Rough figures, taken from calculations and perturbed at random.

With approximate DFT-r2SCAN, the grain boundary segregation energy per defect for the Si-segregated Σ13(134) rhodium grain boundary (interstitial position 1) is about -1.63 eV.
Modelling the carbon-decorated Σ5(210) grain boundary of copper (solute in interstice 1, 2-fold supercell) with approximate HSE06 (Ansatz, on a learned potential's structure, coarse mesh), one finds that the grain boundary segregation energy per defect is -0.64 eV.
This section concerns a (11-22) grain boundary in Ru with S in hole 1, whose grain boundary segregation energy per defect in approximate DFT-r2SCAN is -1.39 eV.
If approximate r2SCAN (Ansatz, on a learned potential's structure, mesh ang: 32) is used for the Mo Σ5(310) grain boundary with C at interstitial site 1, the resulting grain boundary segregation energy per defect is -2.56 eV.
With the approximate LDA (VASP, on a learned potential's structure) functional, the grain boundary segregation energy per defect for a (10-15) ruthenium grain boundary (form 2) containing an interstitial oxygen impurity at position 2 works out to -2.2 eV.
In this work, the grain boundary segregation energy per defect for the Σ3(112) copper grain boundary with sulfur in interstice 1, oxygen in interstice 2 and another oxygen atom replacing the host atom at the tight site at the approximate r2SCAN (Ansatz, relaxing) level is -0.45 eV.
[approximate DFT-r2SCAN] The grain boundary segregation energy per defect for a Σ13(510) grain boundary in Ir (second structure) with Cl at interstitial site 1 and substitutional Cl at the loose site is -4.32 eV.
[approximate DFT-r2SCAN] The grain boundary segregation energy per defect for a (11-21) grain boundary in Ru with O in hole 1 and C in hole 3 is -0.4 eV.
Within the approximate DFT-r2SCAN approximation, the grain boundary segregation energy per defect for the Ru(10-11) GB with C_i at site 1 and C_i at site 3 takes the value about -0.1 eV.
Note on a Σ13(320) Cu grain boundary with S at interstitial site 1 and S substituted at the loose site: grain boundary segregation energy per defect with approximate DFT-r2SCAN is about -1.01 eV.
